Machine-learning estimates, not calculations

According to ML-predicted r²SCAN+rVV10, In (101) (I4/mmm)/ZnSnF6 (01-12) (R-3) (remark: this method failed a lab check: work of separation) has an ideal work of separation (W_sep) of 0.4 J/m².